Q: What does ML-r²SCAN and r²SCAN+rVV10 give for Be2GeTe3 (R3m, No. 160)?
A: The static dielectric constant ε0 is 27.

Q: What does ML-r²SCAN and HSE06 give for Ba2CuIrO6 (I4/m, No. 87)?
A: The static dielectric constant ε0 is 24.

Task: estimate the ML-DFT-r2SCAN result for IrSbS (Pbca).
Answer: static dielectric constant ε0 19

Q: What does ML-DFT-r2SCAN give for MnAgTeF (P4/nmm)?
A: The static dielectric constant ε0 is 18.